Q: What does ML-r²SCAN, from the Fermi surface give for SrCu2Pd3 (Cmcm)?
A: The ⟨ω_p⟩ is 3.5 eV.

Task: estimate the ML-r2SCAN result for BaCu3Zn (Imma).
Answer: Drude plasma energy ħΩ_p 3.7 eV

Task: estimate the ML-r2SCAN result for Ti2AlIn (P-3).
Answer: Drude plasma energy ħΩ_p 2.5 eV

Task: estimate the ML-r2SCAN result for CaAgAu2Zn2 (P-3m1, trigonal).
Answer: Drude plasma energy ħΩ_p 6.4 eV

Q: What does ML-r2SCAN give for MgNi3Zn2 (P4/mmm, tetragonal)?
A: The Drude plasma energy ħΩ_p is 5.6 eV.

Q: What does ML-r2SCAN give for Nb6WSn (Pm-3, cubic)?
A: The Drude plasma energy ħΩ_p is 2.8 eV.

Q: What does ML-r2SCAN give for Li2MgGa (P4/nmm, tetragonal)?
A: The Drude plasma energy ħΩ_p is 5.8 eV.

Task: estimate the ML-r2SCAN result for Ho2Lu2NiGePt16 (C2/m, monoclinic).
Answer: Drude plasma energy ħΩ_p 3.0 eV

Task: estimate the ML-r2SCAN result for Sr4Al7In2GaPt6 (Amm2, orthorhombic).
Answer: Drude plasma energy ħΩ_p 3.8 eV

Q: What does ML-r2SCAN give for Th2Sc2SnSiC (R-3m, rhombohedral)?
A: The Drude plasma energy ħΩ_p is 1.7 eV.

Task: estimate the ML-r2SCAN result for YbPdSn2 (Cmcm, orthorhombic).
Answer: Drude plasma energy ħΩ_p 3.9 eV

Q: What does ML-r2SCAN give for Ba4YMg5 (P4/mmm)?
A: The Drude plasma energy ħΩ_p is 3.1 eV.